Compound & Functional & Remark & Result \\
\hline
In0.5Ga0.5As0.625Sb0.375/Al0.6875Ga0.3125Sb on GaSb(001) & ML-HSE06+SOC & this method failed a lab check & valence-band offset (In$_{0.5}$Ga$_{0.5}$As$_{0.625}$Sb$_{0.375}$ minus Al$_{0.6875}$Ga$_{0.3125}$Sb) 0.03 eV \\
ZnTe/In$_{0.75}$Al$_{0.25}$P heterojunction on a (001) InP substrate & ML-HSE06+SOC & this method failed a lab check & valence-band offset (ZnTe minus In$_{0.75}$Al$_{0.25}$P) 0.61 eV \\
AlAs0.9375P0.0625/Al0.9375Ga0.0625As on GaAs(110) & ML-HSE06+SOC & this method failed a lab check & valence-band offset (AlAs$_{0.9375}$P$_{0.0625}$ minus Al$_{0.9375}$Ga$_{0.0625}$As) -0.06 eV \\
ZnO/In$_{0.125}$Al$_{0.8125}$Ga$_{0.0625}$N heterojunction on a (10$\bar{1}$0) ZnO substrate & ML-HSE06+SOC & this method failed a lab check & valence-band offset (ZnO minus In$_{0.125}$Al$_{0.8125}$Ga$_{0.0625}$N) 0.38 eV \\